Estimates, from a fitted model

# ML-estimated refractive index; ML-estimated volume per atom [Å³]; ML-estimated bandgap [electron volts]; ML-estimated thermal conductivity κ [W/mK]; ML-estimated melting point T_m [K]
SrLa2O4: 2.02 16.68 5.0 1.91 2278
Fe3CuSi4O12: 1.81 11.48 2.6 3.31 1416
Eu2SiS1.6O2.4: 2.15 18.15 2.2 2.51 1770
LiPt2AuC2: 3.02 14.76 1.2 10.0 1222
(NH4)2SnBr6: 1.82 17.50 2.9 1.07 470
Ba2Al6Si2O15: 1.65 13.31 6.8 2.48 1996
SrZn(SiS3)2: 2.23 21.8 3.7 1.09 1239
S0.7Se0.3: 2.32 26.1 2.3 1.85 392
ZnSiSn3As2P2: 4.16 23.5 0.80 2.26 1017
Sr2SiSe2O8: 1.76 14.35 5.0 1.74 1280
SmSbS4: 2.76 23.9 1.8 1.31 1233
Rb0.8Cs1.2O: 1.97 29.4 1.9 1.02 793
Na5Co5Ge2F26: 1.40 12.71 4.0 1.83 935
Zr3O3N2: 2.46 12.62 3.1 7.4 2512
MgW2O7: 1.77 16.09 4.4 3.74 1232
MgH2STe5: 3.38 24.5 1.2 1.16 644